A fitted model's guesses for real and hypothetical materials:

InAsTe3 (P21/m) was studied in ML-r2SCAN, where its electronic density of states at the Fermi level N(EF) equals 0.0485 per eV per atom.